Estimates, from a fitted model

# ML-estimated zero-frequency dielectric constant; ML-estimated energy gap [electron-volts]; ML-estimated Debye temperature [kelvins]; ML-estimated melting temperature T_m [kelvin]; ML-estimated highest Raman-active frequency [cm^-1]
Ca3TeO6, 12.7 4.21 520 2366 732
Zn3Ba2P2O2, 20.2 1.68 300 1609 443
Ni0.61Zn0.39O, 13.9 3.62 540 1936 509
Fe0.9B0.1N, 21.4 0.55 520 1508 860
GaV2KO7, 9.4 2.72 380 1170 1005
Mg3RbH7, 8.4 4.18 500 924 1482
Cs2PdN2Br2O4 (Cmce), 4.98 2.37 140 590 1322
Mn2Si3Pb3S13, 21.5 2.00 230 1128 575
Pb5Sb2Nb2O15, 111 3.20 310 1444 841
BaSi7N10, 10.8 4.17 750 2194 1143
ordered PSe0.25S2.75, 6.4 2.66 200 527 612
TbAsOS3 (I4_1/amd), 10.1 2.54 270 1197 681
Zn6Nb3Sc3MgO19, 20.9 3.83 510 1813 773
SiGd2B2O8, 10.9 6.92 570 1811 1214
Zr0.08Hf0.92O2, 20.0 5.56 480 2759 770
Gd2ZnPdO6, 18.7 2.02 380 1808 634